# Properties predicted by machine learning for known or invented materials (not first-principles results)

crystal, space group, method, elastic constant (C13) [GPa]
CaNd₄Ga₆Te₃O₅, #164, ML-r2SCAN+rVV10, 33
Zr₂Mn₄Ni₆W, #123, ML-r²SCAN, 125
C₅H₆O₆Mo, #14, ML-r2SCAN+rVV10, 12
Ti₉InCu₂, #123, ML-r²SCAN, 88
Mo4PtAl5, P4/mmm, ML-r²SCAN, 150
Sr2AgBi2Sb2Au, Cmcm, ML-r2SCAN+rVV10, 40
MnMo₂O₆, #136, ML-r2SCAN+U, 147
ScSb3Te6, P21/c, ML-r2SCAN+rVV10, 17
Tl₄In₃TeBr₅, #146, ML-r2SCAN+rVV10, 14
Mn₇V₆Zn₁₄Mo₂, #12, ML-r²SCAN, 56
IrPd₆Zn₅, #65, ML-r²SCAN, 156
NpTi₄Ir₅, #123, ML-r²SCAN, 163